Surrogate-model predictions for real and hypothetical materials (not simulated directly)

Calculations on InSbSc$_2$ in I-4m2 with ML-r²SCAN yield a best-axis ρλ of 18 ×10⁻¹⁶ Ω m².

Calculations on PrNd2Ga14Ni5 in C2/m with ML-r²SCAN yield a best-axis ρλ of 15 ×10⁻¹⁶ Ω m².

Calculations on La12Zn5Ga in Immm with ML-r²SCAN yield a best-axis ρλ of 29 ×10⁻¹⁶ Ω m².

With ML-r²SCAN, we obtain for YTiGe in P4/nmm a best-axis ρλ of 21 ×10⁻¹⁶ Ω m².

With ML-r2SCAN+rVV10, we obtain for Ca$_8$Pt$_2$Ru in C2/m a best-axis ρλ of 26 ×10⁻¹⁶ Ω m².

Calculations on Al$_2$HfLaZn$_4$ in P-6m2 with ML-r²SCAN yield a best-axis ρλ of 18 ×10⁻¹⁶ Ω m².

With ML-r²SCAN, we obtain for Ca$_2$GaIr$_2$ in Immm a best-axis ρλ of 13 ×10⁻¹⁶ Ω m².

With ML-r²SCAN, we obtain for SiTc$_2$V in Ama2 a best-axis ρλ of 9 ×10⁻¹⁶ Ω m².

With ML-r²SCAN, we obtain for In$_5$Y$_4$Zr in P4/mmm a best-axis ρλ of 17 ×10⁻¹⁶ Ω m².

Calculations on AgSiZn$_2$ in P4/mmm with ML-r²SCAN yield a best-axis ρλ of 8 ×10⁻¹⁶ Ω m².

With ML-r²SCAN, we obtain for Cu$_3$Ga$_8$La$_3$ in Immm a best-axis ρλ of 26 ×10⁻¹⁶ Ω m².

With ML-r²SCAN, we obtain for SiU$_6$ in I4/mcm a best-axis ρλ of 13 ×10⁻¹⁶ Ω m².

Calculations on AgCa$_2$Ge$_4$Pd$_3$ in P-4m2 with ML-r²SCAN yield a best-axis ρλ of 10 ×10⁻¹⁶ Ω m².

Calculations on AgErPb in P-62m with ML-r²SCAN yield a best-axis ρλ of 64 ×10⁻¹⁶ Ω m².

With ML-r²SCAN, we obtain for AsCo$_4$Mn$_3$ in I4/mmm a best-axis ρλ of 18 ×10⁻¹⁶ Ω m².

With ML-r²SCAN, we obtain for La$_5$PdZn$_2$ in I4/mcm a best-axis ρλ of 24 ×10⁻¹⁶ Ω m².

Calculations on Sc3Zn2In in P4/mmm with ML-r²SCAN yield a best-axis ρλ of 15 ×10⁻¹⁶ Ω m².

Calculations on Hf$_3$In$_2$Ta$_{10}$W$_{20}$ in P1 with ML-r²SCAN yield a best-axis ρλ of 13 ×10⁻¹⁶ Ω m².

With ML-r²SCAN, we obtain for AgAl$_2$Mg$_2$ in I4/mmm a best-axis ρλ of 9 ×10⁻¹⁶ Ω m².

With ML-r²SCAN, we obtain for Li3YIn4 in R-3m a best-axis ρλ of 16 ×10⁻¹⁶ Ω m².

With ML-r2SCAN+rVV10, we obtain for Ba$_2$GaSSr in Pm a best-axis ρλ of 44 ×10⁻¹⁶ Ω m².

Calculations on AlFe$_2$Ga$_2$SrZr$_2$ in P-3m1 with ML-r²SCAN yield a best-axis ρλ of 23 ×10⁻¹⁶ Ω m².

Calculations on copper diselenide in P-3m1 with ML-r2SCAN+rVV10 yield a best-axis ρλ of 10 ×10⁻¹⁶ Ω m².

Calculations on TiPtW in P-62m with ML-r²SCAN yield a best-axis ρλ of 10 ×10⁻¹⁶ Ω m².

Calculations on Pd$_8$Ru$_2$Si in P31m with ML-r²SCAN yield a best-axis ρλ of 11 ×10⁻¹⁶ Ω m².

Calculations on Mn6Al7V9Cu6B4C6 in I4/mmm with ML-r²SCAN yield a best-axis ρλ of 21 ×10⁻¹⁶ Ω m².

With ML-r2SCAN+rVV10, we obtain for Sr2Sn2As2Se in Amm2 a best-axis ρλ of 32 ×10⁻¹⁶ Ω m².

Calculations on La$_2$Rh$_2$Sn$_3$ in C2/m with ML-r²SCAN yield a best-axis ρλ of 15 ×10⁻¹⁶ Ω m².

With ML-r²SCAN, we obtain for Ag$_3$Co$_3$ErGa$_3$Zn$_7$ in P3m1 a best-axis ρλ of 19 ×10⁻¹⁶ Ω m².

Calculations on HfVSPo2 in C2/m with ML-r²SCAN yield a best-axis ρλ of 62 ×10⁻¹⁶ Ω m².

With ML-r²SCAN, we obtain for CrMg$_2$N$_4$V in Pmn2$_1$ a best-axis ρλ of 99 ×10⁻¹⁶ Ω m².

Calculations on CaRh$_5$ in P6/mmm with ML-r²SCAN yield a best-axis ρλ of 6.4 ×10⁻¹⁶ Ω m².